# Approximate values from a learned model for real and hypothetical materials (not first-principles results)

We ran ML-r²SCAN on the a-ZrO₂/crystalline V₃Hf interface, with 4.5 O/nm² at the interface (remark: a learned potential made the glass; this method failed a lab check) and found that its gate electrode EWF is 3.54 eV.
We ran ML-r²SCAN on Ni3Sb on amorphous HfO2 (remark: a learned potential made the glass; this method failed a lab check) and found that its gate electrode EWF is 4.32 eV.
When the a-ZrO₂/crystalline osmium interface, with 7 O/nm² at the interface is calculated with ML-r²SCAN (remark: a learned potential made the glass; this method failed a lab check), the gate electrode EWF is 5.44 eV.
We ran ML-r²SCAN on the a-Al₂O₃/crystalline HfAlC₂ interface (remark: a learned potential made the glass; this method failed a lab check) and found that its gate electrode EWF is 3.64 eV.
When the a-ZrO₂/crystalline bismuth interface is calculated with ML-r²SCAN (remark: a learned potential made the glass; this method failed a lab check), the gate electrode EWF is 4.34 eV.
When the a-HfO₂/Ca₃Hf interface is calculated with ML-r²SCAN (remark: a learned potential made the glass; this method failed a lab check), the gate electrode EWF is 3.25 eV.
We ran ML-r²SCAN on crystalline Nb3HfN4 on amorphous ZrO2 with 2 O/nm² between them (remark: a learned potential made the glass; this method failed a lab check) and found that its gate electrode EWF is 4.12 eV.
When crystalline Ti3TaC4 on amorphous Al2O3 is calculated with ML-r²SCAN (remark: a learned potential made the glass; this method failed a lab check), the gate electrode EWF is 4.28 eV.
When the a-SiO₂/Sn₃Ru interface is calculated with ML-r²SCAN (remark: a learned potential made the glass; this method failed a lab check), the gate electrode EWF is 4.21 eV.
When crystalline Ag3Re on amorphous HfO2 is calculated with ML-r²SCAN (remark: a learned potential made the glass; this method failed a lab check), the gate electrode EWF is 4.22 eV.
We ran ML-r²SCAN on crystalline MoTi on amorphous HfSiO4 with 4.5 O/nm² between them (remark: a learned potential made the glass; this method failed a lab check) and found that its gate electrode EWF is 4.21 eV.
We ran ML-r²SCAN on the a-HfSiO₄/Sc₃Mn interface (remark: a learned potential made the glass; this method failed a lab check) and found that its gate electrode EWF is 3.72 eV.